Rough figures, taken from calculations and perturbed at random

Task: estimate the approximate HSE06 result for a complex of tin incorporated on the silicon sublattice and a native oxygen interstitial in α-quartz silicon(IV) oxide in P3221.
Answer: binding energy (positive if they attract) (between neutral defects) -0.38 eV

Task: estimate the approximate HSE06 result for a complex of chlorine incorporated on the oxygen sublattice and interstitial hydrogen in α-aluminum(III) oxide.
Answer: binding energy (positive if they attract) (Cl_O(+1) + H_i(+1) → Cl_O–H_i(+2)) 0.55 eV

Q: What does approximate r2SCAN give for migration of the tantalum interstitial in anatase titanium(IV) oxide (5+ charge state) (remark: In r2SCAN a form with the displaced host atom further from the guest, or the host further rearranged, lies up to 0.3 eV below the lowest compact form)?
A: The migration barrier (in all three dimensions) is 2.55 eV.

Q: What does approximate HSE06 give for a beryllium substitutional in diamond (carbon)?
A: The transition level below conduction band (-1/-2) is 2.73 eV.

Task: estimate the approximate HSE06 result for a complex of a sulfur substitutional and interstitial nitrogen in elemental silicon (Si).
Answer: transition level above valence band (+1/0) 1.44 eV

Q: What does approximate HSE06 give for a complex of lanthanum incorporated on the hafnium sublattice and nitrogen incorporated on the oxygen sublattice in o-hafnium(IV) oxide in Pca21?
A: The transition level above valence band (+1/0) is 1.19 eV.

Task: estimate the approximate HSE06 result for a complex of carbon incorporated on the oxygen sublattice and tungsten incorporated on the hafnium sublattice in ordered Hf0.5Zr0.5O2 in Pc (ordered mixed crystal) (remark: the host may rearrange around C_O–W_Hf(+6); C_O–W_Hf(+6) may not be converged).
Answer: transition level above valence band (+6/0) 2.27 eV

Task: estimate the approximate r2SCAN result for gallium-vacancy-assisted migration of gallium-site indium in gallium monophosphide (GaP) (3- charge state) (remark: The r2SCAN search in 216 sites also met a path whose top is at only about 2.1 eV).
Answer: migration barrier (in all three dimensions) 2.65 eV

Q: What does approximate r2SCAN give for migration of the fluorine interstitial in bulk 2H-moly disulfide (1- charge state) (remark: r2SCAN's barrier changed by -0.11 eV from the smaller supercell to the larger, so it may not be converged in the cell's size)?
A: The migration barrier (within the (0 0 1) plane) is 0.68 eV.

Task: estimate the approximate HSE06 result for a complex of magnesium incorporated on the zirconium sublattice and yttrium incorporated on the zirconium sublattice in monoclinic zirconium(IV) oxide in P21/c.
Answer: binding energy (positive if they attract) (between neutral defects) 0.82 eV

Q: What does approximate r2SCAN give for Fe migration by the interstitial mechanism in InP in F-43m (zinc-blende, charge +1, unpaired electrons: 3) (remark: The search reached its limit of time before it had tried every likely hop, so a lower path is likelier than usual)?
A: The migration barrier (in all three dimensions) is 1.07 eV.

Task: estimate the approximate HSE06 result for Mg on Si's site next to Sc on Si's site in 4H-SiC in P63mc.
Answer: transition level above valence band (+1/0) 0.67 eV